Properties predicted by machine learning for real and hypothetical materials (not calculations):

With ML-r²SCAN, we obtain for SiC6N4H8F6 (#65) an electronic dielectric constant of 2.40. Calculations on SrBeSe2 (Pna21) with ML-r²SCAN yield an electronic dielectric constant of 5.13. With ML-HSE06, we obtain for K2Mg2(SO4)3 (#198) an electronic dielectric constant of 2.29. Calculations on MnCo2O3 (#36) with ML-HSE06 yield an electronic dielectric constant of 4.46. Calculations on Ni2BRhO5 (Cmc21) with ML-HSE06 yield an electronic dielectric constant of 4.93. With ML-HSE06, we obtain for YMg2AgS4O16 (#9) an electronic dielectric constant of 2.58. Calculations on Ba3SiO5 (#161) with ML-r²SCAN yield an ion-clamped dielectric constant (r²SCAN) of 3.39. Calculations on SrZr3SnO9 (#2) with ML-r2SCANh yield an electronic dielectric constant of 3.77. With ML-PBEsol, we obtain for La2GdZn2CuS6 (#194) an electronic dielectric constant of 7.94. With ML-r2SCAN and r2SCAN+rVV10, we obtain for LiSn2Br5 (#140) an electronic dielectric constant of 5.06. Calculations on Li5NbO5 (#12) with ML-r²SCAN yield an ion-clamped dielectric constant (r²SCAN) of 3.66. With ML-HSE06, we obtain for TlAu31S16 (#166) an electronic dielectric constant of 6.97. With ML-r2SCAN and HSE06, we obtain for Pu2Mg2PtO7F5 (#14) an electronic dielectric constant of 3.81. Calculations on CdSiN2 (#36) with ML-r²SCAN yield an electronic dielectric constant of 5.51. Calculations on Na2MnNpSe4 (#10) with ML-HSE06 yield an electronic dielectric constant of 6.19. With ML-HSE06, on the structure from r2SCAN, we obtain for RaSrCaSeO6 (#216) a high-frequency dielectric constant (HSE06) of 3.58. With ML-r2SCAN+U and HSE06, we obtain for Ca2TaWO6 (#11) an electronic dielectric constant of 5.50. Calculations on Ba2PtI2 (#137) with ML-r²SCAN yield an ion-clamped dielectric constant (r²SCAN) of 5.74. With ML-r²SCAN, we obtain for ScTa7O19 (#5) an ion-clamped dielectric constant (r²SCAN) of 5.07. Calculations on Tm2ZrS5 (Pnma) with ML-r²SCAN yield an ion-clamped dielectric constant (r²SCAN) of 8.2. Calculations on NH4PdCl3 (#115) with ML-r²SCAN yield an ion-clamped dielectric constant (r²SCAN) of 5.33. With ML-HSE06, we obtain for B3PbSO3F9 (#38) an electronic dielectric constant of 2.17. Calculations on Ca2CrPbO6 (#14) with ML-r2SCAN+U and HSE06 yield an electronic dielectric constant of 5.63. Calculations on KMgSbS3 (#2) with ML-HSE06 yield an electronic dielectric constant of 4.64. With ML-r2SCAN+rVV10 and PBEsol+U, we obtain for YSiTe3 (R-3) an electronic dielectric constant of 9.0. With ML-r2SCAN+U and HSE06, we obtain for Sr2IrMoO6 (#12) an electronic dielectric constant of 8.1. Calculations on AgSc2TaO6 (R-3) with ML-PBE0 yield an electronic dielectric constant of 3.92. Calculations on Ni2Ag2Hg2IrPdF16 (#10) with ML-HSE06 yield an electronic dielectric constant of 2.97. Calculations on Sr3TiO5 (#130) with ML-r²SCAN yield an electronic dielectric constant of 3.53. Calculations on Fr5AsO4F2 (#38) with ML-r²SCAN yield an ion-clamped dielectric constant (r²SCAN) of 2.72. With ML-r²SCAN, we obtain for CsLa2KSe4 (#63) an ion-clamped dielectric constant (r²SCAN) of 4.94. Calculations on chlorosodalite (Na4Al3Si3O12Cl) with ML-r²SCAN yield an electronic dielectric constant of 2.19.